Task: estimate the ML-r²SCAN+rVV10 result for P-3m1 TiSe2(0001) on R-3m Sr3V2O8(0001) (remark: this method failed a lab check).
Answer: work of separation 0.35 J/m²

Q: What does ML-HSE06+SOC give for the GaAsSb (Sb content 50%)/SiGe (Ge content 43.75%) heterojunction, pseudomorphic on In0.0125Al0.9875As(001) (remark: this method failed a lab check)?
A: The electron barrier from the first layer into the second is -0.39 eV.

Q: What does ML-r²SCAN+rVV10 give for the (10-10) surface of Na3SeS2 (#150)?
A: The surface energy is 0.45 J/m2.

Task: estimate the ML-r²SCAN+rVV10 result for Si5Te6 (#12).
Answer: bulk modulus 38.9 GPa